Estimates, from a fitted model

For each compound: ML-estimated band gap energy [electronvolts]; ML-estimated volume per atom V₀ [Å³]; ML-estimated melting point [kelvin]
Fe0.25Co0.75O: 2.5, 9.94, 1760
Rb2Ni3Se4: 0.9, 24.7, 1178
AlAs0.73Sb0.27: 1.7, 24.2, 1637
RbZn1.8Cu0.2BCl2O3: 4.8, 20.9, 1067
Cs0.08K0.92ScTe2: 1.6, 32.5, 1444
Fm-3m LiBiSe2: 0.23, 23.9, 1139
Li2NiPb3S8: 1.0, 21.6, 922
InTe4Ag5: 0.65, 26.4, 1013